The numbers that follow are not calculations or measurements: all are machine-learned estimates of what the specified method would give. Some random noise has been added.

The ML-estimated DFT-HSE06 result for the association energy (neutral defects, energy cost of separating the pair) of the Hf–Hf complex (Hf<sub>i</sub>–Hf<sub>Sc</sub>) in cubic Sc<sub>2</sub>O<sub>3</sub> (Ia-3) is about -0.5 eV.
Going by ML-estimated DFT-r2SCAN, the segregation energy (dopant energy at the best interface site minus that inside the semiconductor) for a single aluminum interstitial at the junction of NiSi (MnP type) and SiGe(110) (remark: an idealized interface) should be about -2.3 eV.
For reference, the ML-estimated DFT-HSE06 stepwise interstitial binding energy for an extra boron atom between lattice sites bound to a cluster of two P substituted next to a vacancy in silicon (remark: all defects neutral) is 5.7 eV.
For the binding energy (positive if they attract) (between neutral defects) for Pd on Si's site next to interstitial C in 4H-SiC (P63mc), the ML-estimated DFT-HSE06 value is about 2.03 eV.
For tantalum at an interstitial site at the buried interface of a-Al2Mg2O5-covered Si(100) (remark: an idealized interface; a learned potential made the glass), we find the ML-estimated DFT-r2SCAN segregation energy (minimum dopant energy over interface sites minus its energy within the semiconductor) to be -0.5 eV.
Note that the ML-estimated DFT-HSE06 binding energy of the added interstitial for one niobium atom in an interstitial position attached to a vacancy decorated with four P on adjacent substitutional sites in α-germanium (remark: all defects neutral) is 3.2 eV.
System: substitutional gallium on the Ge site at an interface site in the a-Ga2O3/Ge(100) stack (remark: an idealized interface; a learned potential made the glass); functional: ML-estimated DFT-r2SCAN; interfacial dopant segregation energy: -0.14 eV.
Applied to the vacancy-O pair (Vac_{In}–O_{i}) in cubic In2O3, ML-estimated DFT-HSE06 gives the binding energy E_b for neutral defects (isolated defects minus complex) as 2.83 eV.
For the relaxed separation energy per unit area of the Rh(111)/MgO(110) (rock salt type) boundary decorated with boron at 0.15 monolayer coverage (remark: this method failed a lab check: a work of adhesion's change between two substrates), ML-estimated r2SCAN+rVV10 yields about 2.58 J/m².
For the pairing energy for neutral pair from neutral constituents (energy cost of separating the pair) of C on O's site next to In on Mg's site in MgO (Fm-3m), ML-estimated DFT-HSE06 yields 5.4 eV.
The predicted binding energy for neutral defects (isolated defects minus complex) for a Hf–Mn defect pair (Hf$_{i}$–Mn$_{Ge}$) in zinc-blende Si$_{0.5}$Ge$_{0.5}$ (F$\bar{4}$3m, long-range-ordered alloy), using ML-estimated DFT-HSE06, is 2.6 eV.
The ML-estimated DFT-r2SCAN data give the interface segregation energy (lowest-energy interface site minus semiconductor bulk site) for an interstitial copper atom at the plane of contact between WGe2 (MoSi2 type) and Si(111) (remark: an idealized interface) as -1.1 eV.
The ML-estimated r2SCAN+rVV10 value of the film-substrate work of separation (including relaxation, with the impurity remaining on the surface where it is more stable) for Pb(111) in contact with B-terminated TaB2(0001) (aluminium diboride type) across an interface containing a sheet density of 1.3e15 boron atoms per cm² (remark: this method has passed no lab check, and failed one on pairs that react) is about 1.34 J/m².
With ML-estimated r2SCAN+rVV10, the relaxed separation energy per unit area for the RuAl(110)/MoC(10-10) (tungsten carbide type) junction incorporating fluorine at an areal density of 8.2 nm^-2 (remark: this method has passed no lab check, and failed one on pairs that react) is about 0.9 J/m².
